Surrogate-model predictions

Within ML-estimated HSE06, a substitutional bromine impurity at the oxygen site complexed with a substitutional chlorine impurity at the oxygen site (Br_O–Cl_O) in beta-gallium(III) oxide in #12 is found to have a binding energy of the complex (positive = bound) for neutral defects of -0.29 eV. A substitutional tantalum impurity at the zirconium site complexed with a zirconium antisite on the oxygen site (Ta_Zr–Zr_O) in HZO in #7 (an ordered alloy) was studied in estimated HSE06, where its binding energy of the complex (positive = bound) for Ta_Zr[+] + Zr_O[6+] → (Ta_Zr-Zr_O)[7+] equals -0.38 eV. Fe on Zn's site next to a vacancy of Te in ZnTe in F-43m was studied in surrogate HSE06, where its binding energy of the complex (positive = bound) for Fe_Zn[0] + V_Te[2+] → (Fe_Zn-V_Te)[2+] equals 0.25 eV. A substitutional beryllium impurity at the boron site complexed with a substitutional cadmium impurity at the boron site (Be_B–Cd_B) in boron nitride in #216 was studied in ML-HSE06 (remark: shallow levels aren't counted), where its trap level Et − Ev (+/0) equals 0.1 eV. Within surrogate HSE06, Ca on Hf's site next to Sn on Hf's site in HfO2 in Pca21 is found to have a binding energy of the complex (positive = bound) for EF at the CBM of -0.39 eV. Within ML-predicted HSE06, a substitutional hafnium impurity at the zinc site complexed with a substitutional nitrogen impurity at the oxygen site (Hf_Zn–N_O) in zinc(II) oxide is found to have a binding energy of the complex (positive = bound) for EF at the VBM of -1.33 eV. Within surrogate HSE06, a substitutional germanium impurity at the zinc site complexed with a substitutional tungsten impurity at the zinc site (Ge_Zn–W_Zn) in IGZO in #10 (an ordered alloy) (remark: shallow levels aren't counted) is found to have a trap level Et − Ev (2+/+) of 2.94 eV. A substitutional barium impurity at the tin site complexed with carbon at an interstitial site (Ba_Sn–C_i) in rutile stannic oxide was studied in estimated HSE06, where its binding energy of the complex (positive = bound) for Ba_Sn[2−] + C_i[4+] → (Ba_Sn-C_i)[2+] equals 4.08 eV. A substitutional boron impurity at the indium site complexed with the indium vacancy (B_In–V_In) in indium(III) phosphide was studied in ML-estimated HSE06, where its binding energy of the complex (positive = bound) for B_In[0] + V_In[−] → (B_In-V_In)[−] equals 0.2 eV. Silicon hopping between interstitial positions in lanthana in #164 (hexagonal, +2 charge state) was studied in estimated r²SCAN, where its migration barrier equals 1.58 eV. Within ML-predicted HSE06, a gold substitutional complexed with a platinum substitutional (Au_Si–Pt_Si) in silicon is found to have a binding energy of the complex (positive = bound) for Au_Si[0] + Pt_Si[0] → (Au_Si-Pt_Si)[0] of 1.48 eV. Within ML-HSE06, Au on C's site next to Ga on Si's site in 4H-SiC in P63mc (remark: shallow levels aren't counted) is found to have a trap depth Ec − Et (2+/+) of 3.09 eV. Within surrogate HSE06, a substitutional phosphorus impurity at the oxygen site complexed with nitrogen at an interstitial site (P_O–N_i) in bixbyite indium(III) oxide in #206 is found to have a binding energy of the complex (positive = bound) for neutral defects of 1.59 eV. A substitutional carbon impurity at the silicon site complexed with a substitutional lithium impurity at the silicon site (C_Si–Li_Si) in alpha-quartz silicon dioxide in #154 was studied in surrogate HSE06, where its binding energy of the complex (positive = bound) for neutral defects equals 1.6 eV. Within estimated r²SCAN, migration of the Si_O–V_O pair in aluminum oxide in #12 (θ-phase, -2 charge state) is found to have a migration barrier of 4.33 eV. A substitutional carbon impurity at the zirconium site complexed with hydrogen at an interstitial site (C_Zr–H_i) in m-zirconium dioxide was studied in ML-HSE06 (remark: shallow levels aren't counted), where its trap level Et − Ev (2+/+) equals 0.49 eV.